Output of a DFT surrogate for real and hypothetical materials

With ML-r2SCAN+rVV10 with HSE06 band edges, we obtain for MgTi₂O₅(110) (Cmcm) on a Si(110) (Fd-3m) substrate, lattice match 2 a VBM of the film relative to the substrate of -3.35 eV.

Calculations on Mg₂ScGa₈(011) surface (space group Immm) with ML-r2SCAN yield a surface formation energy of 0.74 J m⁻².

Calculations on Zr₃C(10-11) surface (space group P6₃/mmc) with ML-RPBE yield a sulfur adsorption energy calculated with the RPBE functional of -3.65 eV.

With ML-r2SCAN, we obtain for Ba2Hf2AlGa4Au6 (space group Pmm2) a bulk modulus of 83 GPa.

With ML-r2SCAN+rVV10, we obtain for Sr₃O₂Se(010) surface (space group Cmcm) a surface formation energy of 0.61 J m⁻².

With an ML model of the study of a defect (r2SCAN, against HSE06's band edges), we obtain for an antimony-on-oxygen substitution in Ga₂O₃ (space group C2/m) (remark: further charges may be stable) an E_f(defect) at E_F = (E_V + E_C)/2 for the most favorable chemical potentials of 3.34 eV.

Calculations on WO₃(100) (Pnma) on a ZnAl₂S₄(111) (Fd-3m) substrate with ML-r2SCAN+rVV10 with HSE06 band edges yield a VBM of the film relative to the substrate of -2.59 eV.

Calculations on the junction between Ge and Al₀.₈₁₂₅Ga₀.₁₈₇₅As₀.₂₅P₀.₇₅ on a (110) GaAs substrate with ML-HSE06 + SOC (remark: this method failed a lab check) yield a CBM of the second layer relative to the first layer of -0.09 eV.